1. Cd(0001)–MgSiN₂(100) (β-NaFeO2 structure) interface: ML-r2SCAN+rVV10 (remark: this method failed a lab check) work of separation 1.1 J/m²
2. Ca(111)–GaPO₄(011̄2) (berlinite structure) interface: ML-r2SCAN+rVV10 (remark: this method failed a lab check) work of separation 2.5 J/m²
3. RuAl(110)–B-terminated MoB₂(0001) (rhombohedral MoB₂ structure) interface: ML-r2SCAN+rVV10 (remark: this method failed a lab check) work of separation 4.2 J/m²
4. Pt(001) on NaCl(110) (rock salt structure): ML-r2SCAN+rVV10 (remark: this method failed a lab check) work of separation 0.7 J/m²
5. Cu(001)–Mo₅Si₃(101) (W5Si3 structure) interface: ML-r2SCAN+rVV10 (remark: this method failed a lab check) work of separation 3.6 J/m²
6. W(110)–TiSi₂(111) (C54 structure) interface: ML-r2SCAN+rVV10 (remark: this method failed a lab check) work of separation 4.3 J/m²
7. CuZn(110)–MoSi-terminated Mo₅Si₃(110) (W5Si3 structure) interface: ML-r2SCAN+rVV10 (remark: this method failed a lab check) work of separation 3.4 J/m²
8. Au(001) on VSi2(11−21) (C40 structure): ML-r2SCAN+rVV10 (remark: this method failed a lab check) work of separation 2.6 J/m²
9. TiAl(101)–HfN(001) (rock salt structure) interface: ML-r2SCAN+rVV10 (remark: this method failed a lab check) work of separation 2.7 J/m²
10. Ru(0001) on VC(110) (rock salt structure): ML-r2SCAN+rVV10 (remark: this method failed a lab check) work of separation 5.4 J/m²
11. Ti(0001)–WB(112) (α-MoB structure) interface: ML-r2SCAN+rVV10 (remark: this method failed a lab check) work of separation 5.2 J/m²
12. Bi(0001)–Bi₂O₃(1̄01) (bismite structure) interface: ML-r2SCAN+rVV10 (remark: this method failed a lab check) work of separation 0.3 J/m²
13. Pt(111)–TaN-terminated Ta₂N(1̄21̄1) (ε-Fe2N structure) interface: ML-r2SCAN+rVV10 (remark: this method failed a lab check) work of separation 5.1 J/m²
14. Cu₃Au(111)–TiO₂(101) (rutile structure) interface: ML-r2SCAN+rVV10 (remark: this method failed a lab check) work of separation 0.9 J/m²
15. In(101) on MoN(0001) (δ-MoN structure): ML-r2SCAN+rVV10 (remark: this method failed a lab check) work of separation 1.8 J/m²
16. Pb(001)–BaO(001) (rock salt structure) interface: ML-r2SCAN+rVV10 (remark: this method failed a lab check) work of separation 0.5 J/m²
17. Ir(111) on AlF3(11−20) (rhombohedral trifluoride structure): ML-r2SCAN+rVV10 (remark: this method failed a lab check) work of separation 0.3 J/m²
18. Ti(0001)–V-terminated V₂AlC(0001) (211 MAX structure) interface: ML-r2SCAN+rVV10 (remark: this method failed a lab check) work of separation 4.9 J/m²
19. Au(111) on Nb-ended NbB2(0001) (aluminium diboride structure): ML-r2SCAN+rVV10 (remark: this method failed a lab check) work of separation 4.1 J/m²
20. Al₃Sc(111)–B-terminated TaB₂(0001) (aluminium diboride structure) interface: ML-r2SCAN+rVV10 (remark: this method failed a lab check) work of separation 2.9 J/m²
21. Na(110)–ZrO₂(1̄11) (baddeleyite structure) interface: ML-r2SCAN+rVV10 (remark: this method failed a lab check) work of separation 0.7 J/m²
22. Ir(111)–Al-terminated Ti₂AlN(0001) (211 MAX structure) interface: ML-r2SCAN+rVV10 (remark: this method failed a lab check) work of separation 5.0 J/m²
23. Zn(0001)–Pd₂Si(0001) (Fe2P structure) interface: ML-r2SCAN+rVV10 (remark: this method failed a lab check) work of separation 2.1 J/m²
24. Pt(111)–B-terminated MoB₂(0001) (rhombohedral MoB₂ structure) interface: ML-r2SCAN+rVV10 (remark: this method failed a lab check) work of separation 3.8 J/m²